Estimated by a model fitted to DFT

Calculations on the bcc K(110)/hexagonal Nb3Te4(10-10) interface with ML-predicted r2SCAN+rVV10 yield an interfacial work of separation of 0.79 J/m². Calculations on Cmce Ga(111) on Cmcm YSi(010) with ML-predicted r2SCAN+rVV10 yield an interfacial work of separation of 2.08 J/m². With ML-predicted r2SCAN+rVV10, we obtain for Pm-3m Cu3Au(111) on Cmce Ga(001) an interfacial work of separation of 2.11 J/m². Calculations on R-3m KErTe2(0001) on Fm-3m CaF2(111) with ML-predicted r2SCAN+rVV10 yield an interfacial work of separation of 0.21 J/m². Calculations on the cubic CoAl(110)/defect chalcopyrite ZnIn2Se4(100) interface with ML-predicted r2SCAN+rVV10 (remark: this method failed a lab check: work of separation) yield an interfacial work of separation of 1.39 J/m². Calculations on the fcc Cu(110)/orthorhombic TlF3(101) interface with ML-predicted r2SCAN+rVV10 (remark: this method failed a lab check: work of separation) yield an interfacial work of separation of 3.19 J/m². Calculations on the SiO2(001) [I-42d]/cubic Tl2PtCl6(100) interface with ML-predicted r2SCAN+rVV10 yield an interfacial work of separation of 1.12 J/m². Calculations on Cmcm ZrSi(001) on Pm-3m HfIr3(100) with ML-predicted r2SCAN+rVV10 yield an interfacial work of separation of 5.3 J/m². Calculations on Pb(111) on top of In2O3(110) (bixbyite structure) with ML-predicted r2SCAN+rVV10 (remark: this method failed a lab check: a work of adhesion's change between two substrates) yield an interfacial work of separation of 1.08 J/m². Calculations on the tetragonal Ta2Si(211)/orthorhombic Ti3B4(001) interface with ML-predicted r2SCAN+rVV10 yield an interfacial work of separation of 3.43 J/m². With ML-predicted r2SCAN+rVV10, we obtain for the orthorhombic Ag3Sn(001)/B2 PrMg(100) interface an interfacial work of separation of 2.14 J/m². Calculations on the orthorhombic Pd3S(001)/rhombohedral CdCN2(01-12) interface with ML-predicted r2SCAN+rVV10 (remark: this method failed a lab check: work of separation) yield an interfacial work of separation of 1.2 J/m².